Surrogate-model predictions (not calculations):

According to ML-r²SCAN+rVV10 with HSE06 band edges, monolayer h-BN on Y(0001) (remark: this method failed a lab check) has a Φ_Bn of 1.44 eV. At the ML-r²SCAN+rVV10 with HSE06 band edges level, monolayer WSSe (S side down) on Cu3Au(111) (remark: this method failed a lab check) shows a Φ_Bn of 0.47 eV. According to ML-r²SCAN+rVV10 with HSE06 band edges, monolayer ZrSe2 on Re(10-10) (remark: this method failed a lab check) has a Φ_Bn of 0.43 eV. According to ML-r²SCAN+rVV10 with HSE06 band edges, the single-layer α-In₂Se₃ (octahedral In down)/Ag(100) interface (remark: this method failed a lab check) has a Φ_Bn of -0.55 eV. At the ML-r²SCAN+rVV10 with HSE06 band edges level, the single-layer WSi₂N₄/Ru(101̄1) interface (remark: this method failed a lab check) shows a Φ_Bn of 0.61 eV. According to ML-r²SCAN+rVV10 with HSE06 band edges, the single-layer BiOCl/TaN(110) interface (remark: this method failed a lab check) has a Φ_Bn of -0.07 eV. According to ML-r²SCAN+rVV10 with HSE06 band edges, the single-layer phosphorene/Cd(0001) interface (remark: this method failed a lab check) has a Φ_Bn of 0.28 eV. According to ML-r²SCAN+rVV10 with HSE06 band edges, monolayer Sb2Te3 on TiTe2 (remark: this method failed a lab check) has a Φ_Bn of 0.39 eV. At the ML-r²SCAN+rVV10 with HSE06 band edges level, monolayer MoTe2 on In(001) (remark: this method failed a lab check) shows a Φ_Bn of 0.46 eV. At the ML-r²SCAN+rVV10 with HSE06 band edges level, monolayer Bi2Se3 on NiAl(110) (remark: this method failed a lab check) shows a Φ_Bn of -0.71 eV. According to ML-r²SCAN+rVV10 with HSE06 band edges, the single-layer GaTe/Rh(111) interface (remark: this method failed a lab check) has a Φ_Bn of 0.87 eV. At the ML-r²SCAN+rVV10 with HSE06 band edges level, the single-layer GaTe/HfN(100) interface (remark: this method failed a lab check) shows a Φ_Bn of 0.39 eV. At the ML-r²SCAN+rVV10 with HSE06 band edges level, the single-layer GaS/TaC(100) interface (remark: this method failed a lab check) shows a Φ_Bn of 0.30 eV. At the ML-r²SCAN+rVV10 with HSE06 band edges level, the single-layer InSe/Zn(0001) interface (remark: this method failed a lab check) shows a Φ_Bn of 0.21 eV. According to ML-r²SCAN+rVV10 with HSE06 band edges, the single-layer Bi₂Te₃/ZrSiS interface (remark: this method failed a lab check) has a Φ_Bn of -0.26 eV. At the ML-r²SCAN+rVV10 with HSE06 band edges level, the single-layer GaSe/Hf(0001) interface (remark: this method failed a lab check) shows a Φ_Bn of 1.60 eV.